Approximate values: calculated results with some random noise added.

Next is Mg substituting for Ge or Si at the Si0.5Ge0.5/Si(001) heterointerface (incorporated dose: 1.69x10^14 at/cm2) (remark: the alloy is an ordered stand-in), where approximate DFT (r2SCAN) puts the substitutional impurity energy on the germanium site in the bulk region of Si0.5Ge0.5, referenced to the principal interface site at 0.1 eV.
System: F as an interstitial at the interface of In0.5Al0.5As on In0.5Ga0.5As(001) (1.44×10¹⁴ per cm²); functional: approximate DFT (r2SCAN); ΔE (interstitial in In0.5Ga0.5As interior minus main interface site): about 0.61 eV.
The approximate hybrid DFT (HSE06) functional places the energy with respect to the main interfacial site when replacing Ge in the first atomic layer of germanium for Te in place of Ge at the interface of GaAs on Ge(110) (1.46×10¹⁴ per cm²) at about 0.01 eV.
Within approximate hybrid DFT (HSE06), the site energy w.r.t. the main interface site (substituting for P, 4th InP atomic layer) for As- or P-site O at the In0.5Ga0.5As-on-InP(001) interface (incorporated dose: 1.43x10^14 at/cm2) comes to about 0.01 eV.
For Al substituting for Ge or Si at the Si0.75Ge0.25/Si(001) heterointerface (incorporated dose: 1.69x10^14 at/cm2) (remark: the alloy is an ordered stand-in), the E(Ge site, 2nd Si0.75Ge0.25 atomic layer) − E(main interface site) expected from approximate DFT (r2SCAN) is about 0.0 eV.
The energy with respect to the main interfacial site when replacing Si in the first atomic layer of silicon that approximate DFT (r2SCAN) assigns to As substituting for Ge or Si at the Si0.75Ge0.25/Si(001) heterointerface (incorporated dose: 1.69x10^14 at/cm2) (remark: the alloy is an ordered stand-in) is 0.1 eV.
Turning to the P-on-N substitutional defect at the interface of AlN on (0001)-oriented GaN (incorporated dose: 2.85x10^14 at/cm2), the approximate hybrid DFT (HSE06) site energy w.r.t. the main interface site (substituting for N, 4th GaN atomic layer) amounts to about 0.01 eV.
With the approximate DFT (r2SCAN) functional, the energy with respect to the main interfacial site when replacing Si in the first atomic layer of silicon for Sb substituting for Ge or Si at the Si0.5Ge0.5/Si(111) heterointerface (incorporated dose: 1.95x10^14 at/cm2) (remark: the alloy is an ordered stand-in) works out to 0.0 eV.
Modelling As- or P-site N at the In0.5Ga0.5As-on-InP(001) interface (incorporated dose: 1.43x10^14 at/cm2) with approximate hybrid DFT (HSE06), one finds that the site energy w.r.t. the main interface site (substituting for P, 4th InP atomic layer) is about 0.02 eV.
The energy of an interstitial in bulk Si relative to the main interface site obtained with approximate DFT (r2SCAN) for Cu (interstitial) at the boundary between the Si0.5Ge0.5 layer and the underlying Si(111) (incorporated dose: 1.95x10^14 at/cm2) (remark: another sort of site lies lower; the alloy is an ordered stand-in) is -0.04 eV.
